{"compound": "Gd2V2O2Se3", "space_group": "P63/mmc, hexagonal", "method": "ML-r2SCAN meta-GGA", "shear modulus of elasticity [GPa]": 52}
{"compound": "non-crystalline Te79Si11Se6Ge4", "method": "an ML model of a learned potential", "specific mass [g/cm^3]": 5.1}
{"compound": "BaAg2Au3", "space_group": "Cmcm", "method": "ML-r2SCAN meta-GGA", "plasma frequency [eV]": 3.8}
{"compound": "YCoIn5", "space_group": "P4/mmm, tetragonal", "method": "ML-r2SCAN meta-GGA", "shear modulus of elasticity [GPa]": 41}
{"compound": "pyrite-type CuS2(110) on top of tetragonal LaOF(001)", "method": "ML-r2SCAN+rVV10", "remark": "this method failed a lab check", "interfacial work of separation [J m-2]": 0.7}
{"compound": "Na3Li3La2P4", "space_group": "C2/m", "method": "ML-DFT (PBEsol)", "shear modulus of elasticity [GPa]": 34}
{"compound": "B3 zinc oxide", "system": "aluminum substitutional on zinc (Al_{Zn}), at the defect's most favorable μ limit", "method": "ML-r2SCAN with HSE06 band edges", "remark": "further charges may be stable", "defect formation energy at mid-gap [eV]": -1.1}
{"compound": "orthorhombic CaZrO3(001)/cubic PbS(110) heterointerface", "method": "ML-r2SCAN+rVV10 with HSE06 band edges", "valence band offset (CaZrO3 relative to PbS) [eV]": -2.7}